# Estimates from a network trained on simulations for possibly hypothetical materials (not first-principles results)

Mg2Ni2Ta2O9 (P-3c1, no. 165), temperature: 300 K / ML-r²SCAN+U / isotopically pure lattice thermal conductivity: 7.9 W/(m K)
In5Mo2O12 (Pm, no. 6), temperature: 300 K / ML-r²SCAN+U / isotopically pure lattice thermal conductivity: 3.7 W/(m K)
NaPdPSe4 (I4/mcm, no. 140), temperature: 300 K / ML-r2SCAN / isotopically pure lattice thermal conductivity: 0.98 W/(m K)
YSc3Se4S8 (C2), at 300 K / ML-r²SCAN+rVV10 / isotopically pure lattice thermal conductivity: 1.86 W/(m K)
Ag2AuSc3O6 (P-3m1, no. 164), temperature: 300 K / ML-r2SCAN / isotopically pure lattice thermal conductivity: 14.2 W/(m K)
CaMg14TiV3O20 (P1, no. 1), temperature: 300 K / ML-r²SCAN+U / isotopically pure lattice thermal conductivity: 15.3 W/(m K)
ScNiBi (F-43m, no. 216), temperature: 300 K / ML-r2SCAN / isotopically pure lattice thermal conductivity: 12.6 W/(m K)
Mg2Zr3O8 (C2/m) / ML-r2SCAN / mean lattice thermal conductivity with one isotope of each element at 300 K by the Boltzmann equation in r2SCAN: 6.1 W/(m K)
bradleyite (Na3Mg(CO3)(PO4)), temperature: 300 K / ML-r2SCAN / isotopically pure lattice thermal conductivity: 1.68 W/(m K)
Ba3Li6ZnGe4Te14 (P-1, no. 2) / ML-r²SCAN+rVV10 / mean lattice thermal conductivity with one isotope of each element at 300 K by the Boltzmann equation in r2SCAN: 0.52 W/(m K)
TiZrSeS5 (Pm, no. 6) / ML-r²SCAN+rVV10 / mean lattice thermal conductivity with one isotope of each element at 300 K by the Boltzmann equation in r2SCAN: 7.4 W/(m K)
Bi2FeTiO6 (P1), at 300 K / ML-r²SCAN+rVV10 / isotopically pure lattice thermal conductivity: 2.28 W/(m K)
KGe3As3 (Pnma, no. 62) / ML-r²SCAN+rVV10 / mean lattice thermal conductivity with one isotope of each element at 300 K by the Boltzmann equation in r2SCAN: 2.67 W/(m K)
Cd2HfO4 (C2/m) / ML-r2SCAN / mean lattice thermal conductivity with one isotope of each element at 300 K by the Boltzmann equation in r2SCAN: 5.8 W/(m K)
Be5Se4S (P3m1, no. 156), temperature: 300 K / ML-r²SCAN+rVV10 / isotopically pure lattice thermal conductivity: 79 W/(m K)
In3O4F (Cc, no. 9), temperature: 300 K / ML-r2SCAN / isotopically pure lattice thermal conductivity: 4.5 W/(m K)
PtTiO4 (Pnma, no. 62), temperature: 300 / ML-r2SCAN / mean lattice thermal conductivity with one isotope of each element at 300 K by the Boltzmann equation in r2SCAN: 13.0 W/(m K)
RaSrDy4O8 (Pmn2_1, no. 31), temperature: 300 / ML-r2SCAN / mean lattice thermal conductivity with one isotope of each element at 300 K by the Boltzmann equation in r2SCAN: 3.4 W/(m K)
SrMg2In5Bi3O15 (P-1, no. 2), temperature: 300 K / ML-r2SCAN / isotopically pure lattice thermal conductivity: 2.47 W/(m K)
SrAu2F8 (I422), at 300 K / ML-r2SCAN / isotopically pure lattice thermal conductivity: 1.49 W/(m K)
AgGaSnSe4 (I-4, no. 82) / ML-r2SCAN / mean lattice thermal conductivity with one isotope of each element at 300 K by the Boltzmann equation in r2SCAN: 2.14 W/(m K)
Cd8Sn7GeN16 (I-42d, no. 122), temperature: 300 / ML-r2SCAN / mean lattice thermal conductivity with one isotope of each element at 300 K by the Boltzmann equation in r2SCAN: 18.7 W/(m K)
KBa2NaSb2 (I4mm) / ML-r2SCAN / mean lattice thermal conductivity with one isotope of each element at 300 K by the Boltzmann equation in r2SCAN: 1.06 W/(m K)
BaCr(InO3)F2 (P63/m), at 300 K / ML-r2SCAN / isotopically pure lattice thermal conductivity: 2.17 W/(m K)